a-As$_{44}$Si$_{16}$Se$_{21}$Te$_{19}$ by ML-r2SCAN+D3 (remark: a learned potential made the glass) -> estimated gap without tail states 1.44 eV
In$_x$Al$_{1-x}$As (x = 0.1875)/Al$_{0.125}$Ga$_{0.875}$As$_{0.5625}$Sb$_{0.4375}$ heterojunction, (110) orientation, at the in-plane lattice constant of GaAs by ML-HSE06+SOC (remark: this method failed a lab check) -> hole barrier from the first layer into the second -0.92 eV
amorphous 42.1SiO$_2$–17Al$_2$O$_3$–28.1BaO–12.9TiO$_2$ (mol%) by ML-r2SCAN with HSE06's shift (remark: a learned potential made the glass; this method failed a lab check) -> estimated Tauc gap 4.79 eV
Li$_2$Mn$_3$SbO$_8$ (space group C2/m) by ML-r2SCAN+U -> electron effective mass 1.97 electron masses
CaCdTe2 (space group Pmn21), (010) surface by ML-r2SCAN+rVV10 -> ionization energy 5.68 eV
MgMo on amorphous HfSiO4 by ML-r²SCAN (remark: a learned potential made the glass) -> unrelaxed work of separation 1.41 J/m²
InAs channel with a Zr$_x$Si$_{1-x}$O$_2$ (x = 0.7) dielectric by ML-r2SCAN with hybrid band edges (remark: a learned potential made the glass; this method failed a lab check) -> electron barrier 3.38 eV
Ti$_7$V$_5$O$_{16}$ (space group P2$_1$/c) by ML-r2SCAN+U -> formation energy -2.83 eV per atom
SrAgGe$_2$O$_6$(110) (space group C2/c), from the bulk band edges by ML-r²SCAN -> ionization energy 6.11 eV
ZnAl$_4$As$_4$Te (space group R3m), Al vacancy by ML-r2SCAN with HSE06 band edges (remark: further charges may be stable) -> transition level above valence band (+1/0) 0.34 eV
Ba$_2$Mg$_5$In$_5$Ga$_4$(100) (space group Immm) by ML-r²SCAN -> surface energy 0.66 J/m²
1L-MoTe$_2$ contacted by Ti (10-11) by ML-r2SCAN+rVV10 -> unrelaxed work of separation 1.78 J/m²
Sr0.5Pb0.5Zr0.75Ti0.25O3/La0.5Bi0.5Lu0.5Y0.5O3 on SrTiO3(001) by an ML model of a dielectric-dependent hybrid+SOC (remark: this method failed a lab check) -> electron barrier from the first layer into the second 0.58 eV
HfMg$_3$Cr$_2$B$_{20}$N$_{17}$ (space group C2/m) by ML-r²SCAN -> plasma frequency 1.55 eV
amorphous Si0.9Cu0.1O1.9 on GaN by ML-r2SCAN with hybrid band edges (remark: a learned potential made the glass; this method failed a lab check) -> electron barrier 3.27 eV
P63/mmc Sr(0001) on P-3m1 SnS2(0001) by ML-r2SCAN+rVV10 (remark: this method failed a lab check) -> work of separation 3.11 J/m²
body-centered cubic W (110) on top of rhombohedral NaErS$_2$ (10-14) by ML-r2SCAN+rVV10 with HSE06 band edges (remark: this method failed a lab check; 4f levels left out) -> electron barrier 0.50 eV
scheelite-structured LiYF$_4$ (101)/Sb (0001) interface by ML-r2SCAN+rVV10 with HSE06 band edges -> electron barrier 4.47 eV
In2NbTe (space group R-3m), (10-14) surface by ML-RPBE -> work function 3.95 eV
1L-SnO contacted by Ti$_3$C$_2$Cl$_2$ by ML-r2SCAN+rVV10 -> unrelaxed work of separation 0.19 J/m²
Co$_{52}$B$_{32}$Mo$_{16}$ metallic glass by ML-r²SCAN (remark: a learned potential made the glass; the modulus is about 15% above a fully relaxed glass's) -> Young's modulus 219 GPa
film of trigonal MgCl$_2$ (0001) on cubic BP (111)A, coincidence cell 3 by ML-r2SCAN+rVV10 (remark: this method failed a lab check) -> work of separation 0.24 J/m²
lithium niobate-structured LiTaO$_3$ (11−20)/Pb (111) interface by ML-r2SCAN+rVV10 (remark: this method failed a lab check) -> work of separation 0.40 J/m²
1L-PtTe$_2$ contacted by NiAl (110) by ML-r2SCAN+rVV10 -> unrelaxed work of separation 1.08 J/m²
Ti$_5$SiB$_4$ (space group C2/m) by ML-r²SCAN -> bulk modulus 187 GPa
KBaB4Sb9O21 (space group P-43m) by ML-HSE -> electronic permittivity 3.70
F-43m BeTe(110) on P41212 TeO2(110), fit 2 by ML-r2SCAN+rVV10 with HSE06 band edges -> valence offset (film less substrate) 2.03 eV
Pb/ZnSe (110) by ML-r²SCAN -> interface energy 0.34 J/m²
hexagonal MoP (10-11) on top of rhombohedral Bi$_2$Se$_3$ (0001) by ML-r2SCAN+rVV10 with HSE06 band edges (remark: this method failed a lab check) -> electron barrier -0.68 eV
largely disordered AlPt/Al$_2$O$_3$ interface by ML-r²SCAN (remark: a learned potential made the glass) -> unrelaxed work of separation 2.19 J/m²
CuFeWO$_4$F$_2$ (space group Pna2$_1$) by ML-r2SCAN+U -> formation energy -1.98 eV per atom
NiPd$_2$(0001) (space group P-3m1) by ML-GGA-PBEsol -> work function 5.03 eV